{"compound": "Fe5SnP3O16", "space_group": "R-3c", "method": "ML-r2SCAN", "m_h* (DOS) [m_e]": 13.6}
{"compound": "monoclinic Rb3AsBr6", "space_group": "#14", "method": "ML-r2SCAN+rVV10", "m_h* (DOS) [m_e]": 10.2}
{"compound": "BaCu3InS4", "space_group": "Ama2", "method": "ML-r2SCAN", "m_h* (DOS) [m_e]": 1.71}
{"compound": "monoclinic Ti2O3(SO4)", "space_group": "#5", "method": "ML-r2SCAN+rVV10", "m_h* (DOS) [m_e]": 6.1}
{"compound": "Nd4N2S3", "space_group": "C2/c", "method": "ML-r2SCAN", "m_h* (DOS) [m_e]": 1.86}
{"compound": "Ba2SmMgN3", "space_group": "C2/m", "method": "ML-r2SCAN+rVV10", "m_h* (DOS) [m_e]": 2.75}
{"compound": "triclinic Ca13P3Si8O36", "space_group": "#1", "method": "ML-r2SCAN", "m_h* (DOS) [m_e]": 12.2}
{"compound": "orthorhombic Sr4CuO5", "space_group": "#59", "method": "ML-r2SCAN", "m_h* (DOS) [m_e]": 6.4}